# Output of a DFT surrogate (not first-principles results)

## Ta2V3Ge [R-3m]
ML-DFT-r2SCAN results
free-carrier plasma frequency: 3.6 eV

## Ca₂VIrO₆ [C2/m]
ML-DFT-r2SCAN results
free-carrier plasma frequency: 1.5 eV

## Cr2Cu2In [Cmmm]
ML-DFT-r2SCAN results
free-carrier plasma frequency: 3.2 eV

## SrSc₂Ag₂ [I4/mmm]
ML-DFT-r2SCAN results
free-carrier plasma frequency: 3.0 eV

## SrIn₂Al₆ [P6/mmm]
ML-DFT-r2SCAN results
free-carrier plasma frequency: 7.2 eV

## Ca₂Ni₇ZnP₃ [I4̄m2]
ML-DFT-r2SCAN results
free-carrier plasma frequency: 3.0 eV

## BaNiSn6 [R-3m]
ML-DFT-r2SCAN results
free-carrier plasma frequency: 4.0 eV

## Sc₃Sb₃Ag₂Ga [P6̄2m]
ML-DFT-r2SCAN results
free-carrier plasma frequency: 2.5 eV

## Mg₈Sc₁₆Si₂₁O₃ [Imma]
ML-DFT-r2SCAN results
free-carrier plasma frequency: 1.9 eV

## Y3Ga7AgPd3 [P-3]
ML-DFT-r2SCAN results
free-carrier plasma frequency: 3.8 eV

## YHf3Cr2Ga8 [Pmmn]
ML-DFT-r2SCAN results
free-carrier plasma frequency: 2.4 eV

## IrSi₃ [P6̄m2]
ML-DFT-r2SCAN results
free-carrier plasma frequency: 6.0 eV

## Ba₁₅Sr₉MnFePt₆ [Fm3̄m]
ML-DFT-r2SCAN results
free-carrier plasma frequency: 1.5 eV

## Ti₂Mn₆Al₂SbC₃ [Immm]
ML-DFT-r2SCAN results
free-carrier plasma frequency: 1.9 eV

## MgV₂Ni₉ [P4/mmm]
ML-DFT-r2SCAN results
free-carrier plasma frequency: 2.0 eV

## LaZnNi [Imma]
ML-DFT-r2SCAN results
free-carrier plasma frequency: 4.1 eV

## Sr₂Sn₄Al₃Ge [P4̄m2]
ML-DFT-r2SCAN results
free-carrier plasma frequency: 5.3 eV

## TaZn2Cu2As4 [P3m1]
ML-DFT-r2SCAN results
free-carrier plasma frequency: 3.3 eV

## Mg₂MoFe₉ [R3̄m]
ML-DFT-r2SCAN results
free-carrier plasma frequency: 3.0 eV

## KBa2Nb4O12 [I4/mmm]
ML-DFT-r2SCAN results
free-carrier plasma frequency: 2.7 eV

## MgTiAgSn [Pmmm]
ML-DFT-r2SCAN results
free-carrier plasma frequency: 3.3 eV

## Co₇PtRh₈ [P4/mbm]
ML-DFT-r2SCAN results
free-carrier plasma frequency: 5.2 eV

## Co₂Ag₃Ge₃Pd₁₆ [P4̄3n]
ML-r2SCAN, from the Fermi surface results
average plasma frequency: 3.2 eV

## MgTiPt₂Zn₂ [P3̄m1]
ML-DFT-r2SCAN results
free-carrier plasma frequency: 4.6 eV

## La₂PSe [Pmmn]
ML-r2SCAN+rVV10 results
free-carrier plasma frequency: 3.9 eV

## Sc₅TiPt₄ [P4/mmm]
ML-DFT-r2SCAN results
free-carrier plasma frequency: 4.3 eV

## YScSn [C2/m]
ML-DFT-r2SCAN results
free-carrier plasma frequency: 2.0 eV

## LiCuAl₄ [P4/mmm]
ML-DFT-r2SCAN results
free-carrier plasma frequency: 5.9 eV

## Co₂P₂Rh [I4/mmm]
ML-DFT-r2SCAN results
free-carrier plasma frequency: 4.2 eV

## Ca₈Te₇AsPt₁₀Rh [P4/n]
ML-DFT-r2SCAN results
free-carrier plasma frequency: 2.3 eV

## Mg₂AgGe₂ [P4/mbm]
ML-DFT-r2SCAN results
free-carrier plasma frequency: 5.4 eV

## Sn4Sb [P-3m1]
ML-DFT-r2SCAN results
free-carrier plasma frequency: 4.5 eV